Estimated by a model fitted to DFT

1. cubic PdCu3(100)/monoclinic HfZrO4(001) [ferroelectric hafnia (100)] stack: surrogate r²SCAN+rVV10 (remark: this method failed a lab check: work of separation) work of separation 1.41 J/m²
2. cubic CoCr2O4(110)/tetragonal CdSnP2(110) stack: surrogate r²SCAN+rVV10 work of separation 1.18 J/m²